Machine-learning estimates, not calculations

surrogate r2SCAN+rVV10 run on cubic Co₂MnGa (110)/tetragonal BaTiO₃ (110) junction (remark: this method failed a lab check: work of separation) finished: work of separation = 1.65 J/m²